A fitted model's guesses for materials that may not exist

Be6Fe2Co3Ni (P1, no. 1) by ML-r2SCAN → θ_D 675 K
Be2B5C5 (P21/m, no. 11) by ML-r2SCAN → θ_D 1036 K
Mg2Pd5B (I4mm) by ML-r2SCAN → θ_D 330 K
Ti2RhIn8 (P4/mmm, no. 123) by ML-r2SCAN → θ_D 247 K